Surrogate-model predictions

Compound  Case  Functional  Remark  (−1/0) CTL above the VBM [eV]
m-ZrO2  aluminum-barium pair (Al_Zr–Ba_Zr)  ML-HSE  shallow levels aren't counted  0.91